However they are worded, all statements below give machine-learned estimates of the named method's results, not calculations or measurements. Some random noise has been added.

For Pd at an interstitial site paired with a single Nb interstitial at nearest-neighbour distance in ZnO, the neutral binding energy (referenced to the two isolated neutral defects, positive if pairing is favoured) expected from ML-HSE06 is about 2.2 eV.
Using ML-r2SCAN, we find that the relaxed separation work (lower of the values for leaving the impurity on the film or on the substrate) for the Pd(001)/YOF(0001) (rhombohedral oxyfluoride structure) stack with S impurities at 1.3e15 cm⁻² between the layers (remark: not checked against measurements) is 0.1 J/m².
We report the ML-HSE06 binding energy (energy released when two neutral defects form a neutral pair) for SiGe (F-43m) containing one Ta atom in place of a host Ge atom and Ta at an interstitial site as nearest neighbours as 1.7 eV.
The value we adopt for the ML-r2SCAN best-site segregation energy of interstitial Zn at the SiGe(110) face beneath a layer of Pb (remark: an idealized interface) is -2.3 eV.
This section concerns an overlayer of Ag(111) on Ti2N(101) (anti-rutile structure) with 7.9 atoms/nm² of C at the buried interface (remark: not checked against measurements), whose work of adhesion (energy per area to part the interface into relaxed surfaces, leaving the impurity where the energy is lower) in ML-r2SCAN is about 1.6 J/m2.
ML-r2SCAN+rVV10 | Pd(001) in contact with W2C(111) (ζ-Fe2N structure) across an interface containing 3.1 P atoms per square nanometre (remark: this method has passed no lab check, and failed one on pairs that react) | relaxed work of separation (impurity left on the energetically preferred surface) | 3.8 J/m2
[ML-r2SCAN] The interface segregation energy (lowest-energy interface site minus semiconductor bulk site) for a substitutional S atom in the interfacial region of Ti3Pd5/Si(110) (remark: an idealized interface) is about -1.99 eV.
This section concerns Si (Fd-3m) with a substitutional Y atom sitting right next to Sr at a site normally held by Si, whose association energy (energy released on pairing, with all species neutral) in ML-HSE06 is 2.3 eV.
